Surrogate-model predictions

cubic NbRh3 (111)/cubic Co2MnSi (110) was studied in ML-predicted r2SCAN+rVV10, where its work per unit area to separate the interface into two free surfaces equals 4.54 J m-2.

Within ML-predicted r2SCAN+rVV10, Cu (111) in contact with TiO2-terminated BaTiO3 (001) (remark: this method failed a lab check: a work of adhesion's change between two substrates) is found to have a reversible work per unit area to separate the interface into two free surfaces of 1.17 J m-2.

Within ML-predicted r2SCAN+rVV10, rhombohedral RbSmSe2 (0001)/cubic SnTe (100) is found to have a work per unit area to separate the interface into two free surfaces of 0.29 J m-2.

Within ML-predicted r2SCAN+rVV10, Fd-3m NdPt2(110) on P2/c Lu2WO6(101) (remark: this method failed a lab check: work of separation) is found to have a work per unit area to separate the interface into two free surfaces of 2.08 J m-2.

tetragonal Ba2Nb5O9 (001)/cubic CsCl (110) was studied in ML-predicted r2SCAN+rVV10 (remark: this method failed a lab check: work of separation), where its work per unit area to separate the interface into two free surfaces equals 0.53 J m-2.

Within ML-predicted r2SCAN+rVV10, hexagonal Ru (0001)/orthorhombic IrSi (011) is found to have a work per unit area to separate the interface into two free surfaces of 4.11 J m-2.

Within ML-predicted r2SCAN+rVV10, cubic PrH2 (110)/hexagonal PbI2 (0001) (remark: this method failed a lab check: work of separation) is found to have a work per unit area to separate the interface into two free surfaces of 0.49 J m-2.

hexagonal Nb5N6 (0001)/hexagonal TaS2 (0001) was studied in ML-predicted r2SCAN+rVV10, where its work per unit area to separate the interface into two free surfaces equals 2.44 J m-2.